Surrogate-model predictions

compound; space group; system; method; remark; result
monoclinic HfO2; P21/c; Cu on Hf's site next to Nb on Hf's site; ML-predicted HSE; shallow levels aren't counted; (+/0) defect level above the top of the valence band 0.73 eV
4H-SiC; -; (Sb_C–Ge_Si) defect complex; ML-estimated HSE; -; pair binding energy (> 0 is attractive) for Ge_Si⁰ + Sb_C⁺ → (Ge_Si–Sb_C)⁺ -0.14 eV
alpha-Al2O3; R-3c; Si on Al's site next to W on Al's site; ML-HSE; shallow levels aren't counted; (3+/2+) defect level above the top of the valence band 3.02 eV
monoclinic ZrO2; P21/c; (Ni_i–Y_Zr) defect complex; estimated HSE; -; pair binding energy (> 0 is attractive) for Y_Zr⁻ + Ni_i⁺ → (Y_Zr–Ni_i)⁰ 0.4 eV
c-In2O3; -; (Be_In–As_O) defect complex; ML-HSE; -; pair binding energy (> 0 is attractive) for As_O³⁺ + Be_In⁻ → (As_O–Be_In)²⁺ 3.18 eV